| Formula | Symmetry | Method | Static dielectric constant |
|---|---|---|---|
| KNaSmTaO5 | P4/nmm, #129 | ML-r²SCAN | 12 |
| MnYNaGeO6 | Pc, #7 | ML-HSE06 | 20 |
| ZnScGaZrN4 | P-1, #2 | ML-r²SCAN | 28 |
| Ba12In2N3F21 | Amm2, #38 | ML-r2SCAN and HSE06 | 12 |
| Ra4ZrO6 | R-3c | ML-r²SCAN | 29 |
| Sm2NiZrO6 | P2_1/c, #14 | ML-HSE06 | 21 |
| gadolinium digermanate | Fd-3m, #227 | ML-r2SCANh | 18 |
| Mg2CdSe3 | Cc, #9 | ML-r2SCAN and r2SCAN+rVV10 | 8 |
| Ba6Sr4V6O25 | P1, #1 | ML-r²SCAN | 16 |
| KInBr3 | P-3, #147 | ML-r2SCAN and r2SCAN+rVV10 | 7 |
| Mo2Si4O7(AsO4)4 | P-1 | ML-r2SCAN+U and HSE06 | 6.0 |
| Cs2CoO2 | Ibam, #72 | ML-r2SCAN+rVV10 and HSE06 | 10 |
| Sm3Tl2Bi5S13 | R-3m, #166 | ML-HSE06 | 44 |
| KCuCoF6 | C2/c | ML-r2SCAN+U and HSE06 | 5.9 |
| Ta6Mn3N4O28 | C2/c, #15 | ML-r²SCAN | 17 |
| KAl(NH2)4 | P4/n, #85 | ML-r2SCAN and r2SCAN+rVV10 | 7 |
| La6Lu9Ga3O28 | P-1, #2 | ML-r2SCAN+U | 20 |
| K2MnAg2Sb2S6 | P2_1/c, #14 | ML-r2SCAN and r2SCAN+rVV10 | 12 |
| BaSrGa2Se5 | P63/m | ML-r²SCAN | 12 |
| Li3Sm3Te4O2 | Aem2, #39 | ML-r²SCAN | 17 |
| MgZn2O3 | Cc, #9 | ML-r²SCAN | 8 |
| Na2ZnSiSe4 | P2_1, #4 | ML-r2SCANh | 9 |
| Bi2Pd13BrCl11O11 | Pmmn, #59 | ML-r2SCANh | 9 |
| Ca2LaCoP4O16 | Pc, #7 | ML-r2SCAN and HSE06 | 11 |